Properties predicted by machine learning for known or invented materials (not simulated directly):

ML-r2SCAN+rVV10 shifted to the HSE06 gap run on NaYBeSbAs in Cmc2₁ finished: onset of direct absorption at 10 per μm = 2.12 eV
ML-r2SCAN+rVV10 shifted to the HSE06 gap run on Sr₂SSe in R3m finished: onset of direct absorption at 10 per μm = 4.05 eV
ML-r2SCAN+rVV10 shifted to the HSE06 gap run on Si16H14Cl3N3O in P-1 finished: onset of direct absorption at 10 per μm = 3.36 eV
ML-r2SCAN+rVV10 shifted to the HSE06 gap run on PaH₁₀C₁₆NCl₂O₄ in P1 finished: onset of direct absorption at 10 per μm = 3.50 eV
ML-r2SCAN shifted to the HSE06 gap run on AgZnF₄ in I4/mcm finished: onset of direct absorption at 10 per μm = 2.84 eV
ML-r2SCAN shifted to the HSE06 gap run on B₅O₇(NO₃) in P2₁/c finished: onset of direct absorption at 10 per μm = 5.94 eV
ML-r2SCAN shifted to the HSE06 gap run on Ba₂NpO₃N in Immm finished: onset of direct absorption at 10 per μm = 3.83 eV
ML-r2SCAN+rVV10 shifted to the HSE06 gap run on Ba₂TeO in R3m finished: onset of direct absorption at 10 per μm = 3.38 eV